tetragonal rubidium potassium telluride RbKTe (P4/nmm, tetragonal) | ML-HSE06 | optical permittivity ε_opt: 3.4
trigonal CoCaSeO6 (P312, trigonal) | ML-HSE06 | optical permittivity ε_opt: 4.5
cubic Sc2Si2O7 (Fd-3m, cubic) | ML-r²SCAN | optical permittivity ε_opt: 4.1
orthorhombic Cd2CAlS4 (Fmm2, orthorhombic) | ML-r²SCAN | electronic contribution to the dielectric constant from r2SCAN: 5.7
tetragonal Zn8Li2RaTeSe4S5 (P-42m, tetragonal) | ML-r²SCAN | electronic contribution to the dielectric constant from r2SCAN: 5.7
tetragonal YbAsO4 (I4_1/amd, tetragonal) | ML-HSE06 | optical permittivity ε_opt: 3.3
monoclinic calcium vanadium oxide Ca2V2O7 (C2/m, monoclinic) | ML-HSE06 | optical permittivity ε_opt: 3.4
MnFeZr2O5N (P31m) | ML-HSE06 | optical permittivity ε_opt: 5.1
orthorhombic strontium calcium molybdenum nitride Sr2CaMoN4 (Pmn2_1, orthorhombic) | ML-r²SCAN | optical permittivity ε_opt: 4.9
trigonal AlLaTeO6 (P312, trigonal) | ML-HSE06 | optical permittivity ε_opt: 3.4
Sc3Al5O12 (Ia-3d) | ML-r²SCAN | electronic contribution to the dielectric constant from r2SCAN: 3.7
cubic gadolinium indium gallium oxide Gd3In2Ga3O12 (Ia-3d, cubic) | ML-r2SCANh | optical permittivity ε_opt: 3.8